Approximate values: calculated results with some random noise added.

In approximate r2SCAN+rVV10, the work of separation associated with Ni(111) deposited on CaO(001) (remark: this method failed a lab check: a work of adhesion's change between two substrates) is 1.17 J/m².
For the work of separation of an InGaZnO4(11-20) [R3m]/Al2O3(01-12) [R-3c] junction, approximate r2SCAN+rVV10 yields about 1.78 J/m².
Our approximate r2SCAN+rVV10 estimate of the work of separation for TiN(001) deposited on VSi2(11−21) is about 2.19 J/m².
Turning to an InGaO3(10-12) [P6_3/mmc]/InSb(110) [F-43m] junction, the approximate r2SCAN+rVV10 work of separation amounts to about 1.22 J/m².
For P63/mmc Cr2AlC(0001) on F-43m GaSb(110) (remark: this method failed a lab check: work of separation), we find the approximate r2SCAN+rVV10 work of separation to be about 2.75 J/m².
In the case of a TaC(100) [Fm-3m]/Cs2O(0001) [R-3m] junction (remark: this method failed a lab check: work of separation), the work of separation from approximate r2SCAN+rVV10 is 0.19 J/m².
In this work, the work of separation for an Y2O3(110) [Ia-3]/SrAs(10-10) [P-62m] junction at the approximate r2SCAN+rVV10 level is 1.22 J/m².
For the work of separation of Rh(001) on KBr(110) (rock salt structure) (remark: this method failed a lab check: a work of adhesion's change between two substrates), approximate r2SCAN+rVV10 yields 0.50 J/m².
Method: approximate r2SCAN+rVV10; property: work of separation; structure: RuAl(110) deposited on BaF2(111) (remark: this method failed a lab check: a work of adhesion's change between two substrates); value: 0.36 J/m².
For a SnSb2Te4(0001) [R-3m]/CdSe(0001)A [P6_3mc] junction, approximate r2SCAN+rVV10 gives the work of separation as 0.17 J/m².
Based on approximate r2SCAN+rVV10, the work of separation for a Lu2O3(110) [Ia-3]/Bi4Si3O12(110) [I-43d] junction is estimated at 1.87 J/m².
